Learned estimates of DFT results for real and hypothetical materials (not first-principles results)

With ML-r2SCAN, quasi-harmonic to first order, we obtain for Ac1 Ba3 Ca3 Sr1 (space group Pmn21, No. 31) a r²SCAN orientation-averaged coefficient of linear thermal expansion at 300 K of 19.1 ×10⁻⁶ K⁻¹.